Surrogate-model predictions

diamond cubic Si, scandium–silicon defect pair (Sc(Si)–Si(i)) / ML-estimated HSE (remark: shallow levels aren't counted) / transition level above valence band (+2/+1): 0.07 eV
monoclinic ordered Hf0.5Zr0.5O2 in Pc, cobalt–hydrogen defect pair (Co(i)–H(i)), an ordered alloy / ML-estimated HSE (remark: shallow levels aren't counted) / transition level above valence band (0/-1): 4.38 eV
zinc-blende CdTe in F-43m, chlorine–potassium defect pair (Cl(Te)–K(i)) / ML-predicted HSE (remark: shallow levels aren't counted) / transition level above valence band (+2/0): 1.39 eV
low quartz (SiO2), defect pair of nitrogen at the oxygen position and interstitial vanadium / ML-estimated HSE (remark: shallow levels aren't counted) / transition level above valence band (+1/0): 4.68 eV
zinc-blende GaSb in F-43m, chlorine–tin defect pair (Cl(Sb)–Sn(Ga)) / ML-predicted HSE (remark: shallow levels aren't counted) / transition level above valence band (+1/0): 0.66 eV
monoclinic Ga2O3, molybdenum–nitrogen defect pair (Mo(Ga)–N(O)) / ML-predicted HSE (remark: shallow levels aren't counted) / transition level above valence band (+4/+2): 0.5 eV
rhombohedral LaAlO3 in R-3c, In on Al's site next to N on O's site / ML-estimated HSE (remark: shallow levels aren't counted) / transition level above valence band (+5/+4): 0.11 eV
sphalerite ZnTe, aluminum–vacancy defect pair (Al(Zn)–V(Zn)) / ML-predicted HSE (remark: shallow levels aren't counted) / transition level above valence band (+1/0): 0.07 eV
wurtzite GaN in P6_3mc, strontium–hydrogen defect pair (Sr(Ga)–H(i)) / ML-predicted HSE (remark: shallow levels aren't counted) / transition level above valence band (+1/0): 0.21 eV
wurtzite ZnO in P63mc, C on O's site next to In on Zn's site / estimated HSE (remark: shallow levels aren't counted) / transition level above valence band (+5/+3): 0.04 eV
2H-MoS2 in P6_3/mmc, aluminum–copper defect pair (Al(Mo)–Cu(Mo)) / ML-predicted HSE (remark: shallow levels aren't counted) / transition level above valence band (0/-1): 0.12 eV
c-BN, fluorine–silicon defect pair (F(N)–Si(B)) / ML-HSE (remark: shallow levels aren't counted) / transition level above valence band (+2/+1): 2.15 eV
wurtzite BeO in P6_3mc, lithium–sulfur defect pair (Li(Be)–S(O)) / ML-estimated HSE (remark: shallow levels aren't counted) / transition level above valence band (+3/+2): 0.37 eV
zinc-blende InP in F-43m, Be on In's site next to K on In's site / ML-predicted HSE (remark: shallow levels aren't counted) / transition level above valence band (+1/-1): 0.22 eV
monoclinic HfO2 in P2_1/c, barium–vacancy defect pair (Ba(Hf)–V(Hf)) / ML-estimated HSE (remark: shallow levels aren't counted) / transition level above valence band (-4/-6): 3.08 eV
CuAu-I ordered InGaAs2 in P-4m2, vacancy of As next to interstitial Cr, an ordered alloy / estimated HSE (remark: shallow levels aren't counted) / transition level above valence band (+2/+1): 0.3 eV
2H-AlN, arsenic–lithium defect pair (As(N)–Li(Al)) / ML-HSE (remark: shallow levels aren't counted) / transition level above valence band (-1/-2): 3.18 eV
zinc-blende ZnS in F-43m, aluminum–tungsten defect pair (Al(Zn)–W(Zn)) / surrogate HSE (remark: shallow levels aren't counted) / transition level above valence band (+2/+1): 1.66 eV
hafnon (HfSiO4), scandium–copper defect pair (Sc(Si)–Cu(i)) / ML-HSE (remark: shallow levels aren't counted) / transition level above valence band (+1/0): 2.75 eV
monoclinic InGaZnO4 in P2/m, hafnium–sodium defect pair (Hf(In)–Na(Ga)), an ordered alloy / ML-HSE (remark: shallow levels aren't counted) / transition level above valence band (0/-1): 0.75 eV
α-Al2O3, arsenic–hafnium defect pair (As(O)–Hf(Al)) / surrogate HSE (remark: shallow levels aren't counted) / transition level above valence band (+2/+1): 2.27 eV
A-type La2O3, sodium–nickel defect pair (Na(La)–Ni(i)) / ML-HSE (remark: shallow levels aren't counted) / transition level above valence band (+2/+1): 0.68 eV
diamond-cubic Ge in Fd-3m, tellurium–vacancy pair (Te(Ge)–V(Ge)) / ML-HSE (remark: shallow levels aren't counted) / transition level above valence band (-1/-2): 0.43 eV
rutile GeO2, sulfur–vacancy defect pair (S(O)–V(Ge)) / surrogate HSE (remark: shallow levels aren't counted) / transition level above valence band (+2/-1): 2 eV
romarchite (SnO), cadmium–manganese defect pair (Cd(Sn)–Mn(Sn)) / ML-HSE (remark: shallow levels aren't counted) / transition level above valence band (0/-1): 0.25 eV
zircon-type ZrSiO4, fluorine–potassium defect pair (F(O)–K(Si)) / surrogate HSE (remark: shallow levels aren't counted) / transition level above valence band (0/-1): 2.2 eV
zinc-blende GaP, scandium–gallium defect pair (Sc(Ga)–Ga(i)) / surrogate HSE (remark: shallow levels aren't counted) / transition level above valence band (+3/+1): 0.76 eV
beta-Si3N4, sodium–titanium defect pair (Na(Si)–Ti(Si)) / ML-predicted HSE (remark: shallow levels aren't counted) / transition level above valence band (-1/-2): 2.22 eV
monoclinic ZrO2, silicon–tungsten defect pair (Si(Zr)–W(Zr)) / surrogate HSE (remark: shallow levels aren't counted) / transition level above valence band (-1/-2): 4.81 eV
zinc-blende ZnSe, silicon–silicon defect pair (Si(Se)–Si(Se)) / surrogate HSE (remark: shallow levels aren't counted) / transition level above valence band (+2/0): 0.28 eV
2H-WS2 in P63/mmc, Mn on W's site next to Sr on W's site / estimated HSE (remark: shallow levels aren't counted) / transition level above valence band (+1/0): 0.07 eV
CaF2 in Fm-3m, Ge on Ca's site next to Sc on Ca's site / ML-estimated HSE (remark: shallow levels aren't counted) / transition level above valence band (+1/-1): 7.19 eV